{"compound": "film of Sb₃Si on amorphous Al₂O₃", "method": "ML-r2SCAN", "remark": "a learned potential made the glass; this method failed a lab check", "effective work function [eV]": 4.55}
{"compound": "crystalline Ru3Sc on amorphous HfO2", "method": "ML-r2SCAN", "remark": "a learned potential made the glass; this method failed a lab check", "effective work function [eV]": 4.06}
{"compound": "film of Sn on amorphous ZrO₂, with 4.5 O/nm² at the interface", "method": "ML-r2SCAN", "remark": "a learned potential made the glass; this method failed a lab check", "effective work function [eV]": 4.54}
{"compound": "film of CrMn on amorphous ZrO₂", "method": "ML-r2SCAN", "remark": "a learned potential made the glass; this method failed a lab check", "effective work function [eV]": 4.15}
{"compound": "film of Pd₃Co on amorphous ZrO₂, with 7 O/nm² at the interface", "method": "ML-r2SCAN", "remark": "a learned potential made the glass; this method failed a lab check", "effective work function [eV]": 5.90}
{"compound": "film of crystalline Zr₃Sb on amorphous SiO₂", "method": "ML-r2SCAN", "remark": "a learned potential made the glass; this method failed a lab check", "effective work function [eV]": 3.75}
{"compound": "film of largely disordered Ta₃Ca on amorphous Al₂O₃", "method": "ML-r2SCAN", "remark": "a learned potential made the glass; this method failed a lab check", "effective work function [eV]": 3.38}
{"compound": "film of largely disordered LuPt on amorphous Al₂O₃, with 7 O/nm² at the interface", "method": "ML-r2SCAN", "remark": "a learned potential made the glass; this method failed a lab check", "effective work function [eV]": 4.02}
{"compound": "crystalline Hf3Nb on amorphous Al2O3 with 2 O/nm² between them", "method": "ML-r2SCAN", "remark": "a learned potential made the glass; this method failed a lab check", "effective work function [eV]": 3.68}
{"compound": "film of crystalline Ir₃Ni on amorphous Al₂O₃, with 2 O/nm² at the interface", "method": "ML-r2SCAN", "remark": "a learned potential made the glass; this method failed a lab check", "effective work function [eV]": 5.49}
{"compound": "film of CrZr on amorphous SiO₂", "method": "ML-r2SCAN", "remark": "a learned potential made the glass; this method failed a lab check", "effective work function [eV]": 3.61}
{"compound": "film of crystalline NbRh on amorphous HfSiO₄", "method": "ML-r2SCAN", "remark": "a learned potential made the glass; this method failed a lab check", "effective work function [eV]": 4.37}
{"compound": "film of NiSi₃ on amorphous ZrO₂", "method": "ML-r2SCAN", "remark": "a learned potential made the glass; this method failed a lab check", "effective work function [eV]": 3.88}
{"compound": "film of crystalline Al₃Mg on amorphous Al₂O₃", "method": "ML-r2SCAN", "remark": "a learned potential made the glass; this method failed a lab check", "effective work function [eV]": 3.45}
{"compound": "film of Pt₃Ta on amorphous SiO₂", "method": "ML-r2SCAN", "remark": "a learned potential made the glass; this method failed a lab check", "effective work function [eV]": 4.69}
{"compound": "film of Hf₃Sb on amorphous ZrO₂", "method": "ML-r2SCAN", "remark": "a learned potential made the glass; this method failed a lab check", "effective work function [eV]": 3.67}
{"compound": "film of Hf₃Ni on amorphous SiO₂", "method": "ML-r2SCAN", "remark": "a learned potential made the glass; this method failed a lab check", "effective work function [eV]": 3.68}
{"compound": "film of Ba₃Ir on amorphous ZrO₂", "method": "ML-r2SCAN", "remark": "a learned potential made the glass; this method failed a lab check", "effective work function [eV]": 3.53}
{"compound": "film of BiRu on amorphous Al₂O₃, with 4.5 O/nm² at the interface", "method": "ML-r2SCAN", "remark": "a learned potential made the glass; this method failed a lab check", "effective work function [eV]": 4.91}
{"compound": "film of Ti₃Y on amorphous Al₂O₃", "method": "ML-r2SCAN", "remark": "a learned potential made the glass; this method failed a lab check", "effective work function [eV]": 3.45}
{"compound": "film of largely disordered Cr₃Ti on amorphous ZrO₂", "method": "ML-r2SCAN", "remark": "a learned potential made the glass; this method failed a lab check", "effective work function [eV]": 3.72}
{"compound": "film of largely disordered Cu₃Zr on amorphous ZrO₂, with 4.5 O/nm² at the interface", "method": "ML-r2SCAN", "remark": "a learned potential made the glass; this method failed a lab check", "effective work function [eV]": 3.82}
{"compound": "HfCa on amorphous ZrO2", "method": "ML-r2SCAN", "remark": "a learned potential made the glass; this method failed a lab check", "effective work function [eV]": 3.56}
{"compound": "film of crystalline ZrAlC₂ on amorphous Al₂O₃", "method": "ML-r2SCAN", "remark": "a learned potential made the glass; this method failed a lab check", "effective work function [eV]": 3.54}